## Nb(110)/fluorite-structured PbF2(111) stack
ML-r²SCAN+rVV10 with HSE06 band edges results
electron barrier: 2.18 eV

## Pb(111)/rock salt-structured KCl(110) stack
ML-r²SCAN+rVV10 with HSE06 band edges results
electron barrier: 2.77 eV

## W(110)/rock salt-structured LiF(001) stack
ML-r²SCAN+rVV10 with HSE06 band edges results
electron barrier: 5.97 eV

## Sb(0001)/valentinite-structured Sb2O3(100) stack
ML-r²SCAN+rVV10 with HSE06 band edges results
electron barrier: 1.55 eV

## K(110)/ilmenite-structured ZnTiO3(0001) stack
ML-r²SCAN+rVV10 with HSE06 band edges results
electron barrier: 0.74 eV

## Na(110)/Ga2O3(100) (β-gallia type) stack
ML-r²SCAN+rVV10 with HSE06 band edges results
electron barrier: -0.23 eV

## TiN(001)/scheelite-structured BaWO4(101) stack
ML-r²SCAN+rVV10 with HSE06 band edges results
electron barrier: 1.13 eV

## NiAl(110)/Sn-terminated orthorhombic perovskite-structured SrSnO3(010) stack
ML-r²SCAN+rVV10 with HSE06 band edges results
electron barrier: 0.58 eV

## Pb(001)/Ca-terminated orthorhombic perovskite-structured CaSnO3(010) stack
ML-r²SCAN+rVV10 with HSE06 band edges results
electron barrier: 0.77 eV

## Tl(0001)/B-type pentoxide-structured Ta2O5(110) stack
ML-r²SCAN+rVV10 with HSE06 band edges results
electron barrier: 1.62 eV

## NiAl(110)/orthorhombic perovskite-structured NaTaO3(001) stack
ML-r²SCAN+rVV10 with HSE06 band edges results
electron barrier: 0.09 eV

## Ag(111)/antifluorite-structured Na2O(110) stack
ML-r²SCAN+rVV10 with HSE06 band edges results
electron barrier: 1.29 eV

## Y(0001) on Mg-ended KMgF3(001) (cubic perovskite structure)
ML-r²SCAN+rVV10 with HSE06 band edges results
electron barrier: 2.53 eV

## Co(0001) on YAlO3(100) (orthorhombic perovskite structure)
ML-r²SCAN+rVV10 with HSE06 band edges results
electron barrier: 3.26 eV

## Pb(111)/wolframite-structured MgWO4(−111) stack
ML-r²SCAN+rVV10 with HSE06 band edges results
electron barrier: 0.44 eV

## NiAl(110)/B-type pentoxide-structured Nb2O5(110) stack
ML-r²SCAN+rVV10 with HSE06 band edges results
electron barrier: 0.69 eV